All results below come from a machine-learned surrogate that estimates what the named method would give; none is a calculation or measurement. Some random noise has been added.

For the dopant segregation energy (positive if the dopant prefers the semiconductor interior to every interface site) of an extra F atom between lattice sites sitting between the amorphous Al2Ti2O7 film and the Si(001) surface (remark: an idealized interface; a learned potential made the glass), surrogate r2SCAN yields -1.36 eV.
[surrogate r2SCAN] The interfacial segregation energy for one N atom in an interstitial position placed at the ScGe-on-Ge(111) interface (remark: an idealized interface) is -2.9 eV.
We report the surrogate r2SCAN interfacial segregation energy (energy at the preferred interface site, taking the semiconductor interior as zero) for the Sb_Ge substitutional defect at the junction of V5Si3 and Ge(001) (remark: an idealized interface) as about -1.3 eV.
The short answer is that the surrogate r2SCAN bulk-to-interface segregation energy for an extra Cr atom between lattice sites where Er5Si3 meets Ge(001) (remark: an idealized interface) is -3.3 eV.
The table lists the surrogate HSE06 pair binding strength (energy by which the neutral pair lies below its separate neutral constituents) for the nearest-neighbour pair of a single Cu interstitial and interstitial Ta in CeO2 (Fm-3m) as about 0.60 eV.
For the B-on-Si substitution where CuS2 meets Si(001) (remark: an idealized interface), we find the surrogate r2SCAN segregation energy per dopant atom to be -0.81 eV.
According to surrogate HSE06, the binding energy (energy released when two neutral defects form a neutral pair) for Ni occupying one W site adjacent to the Bi_S substitutional defect in bulk 2H-WS2 equals about 1.4 eV.
For Ta(110) on molybdenum disilicide-type MoSi2(001) with Mn at an areal density of 7.6 nm^-2 between them (remark: this method has passed no lab check, and failed one on pairs that react), the work of adhesion (energy per area to part the interface into relaxed surfaces, leaving the impurity where the energy is lower) expected from surrogate r2SCAN+rVV10 is 4.97 J/m2.
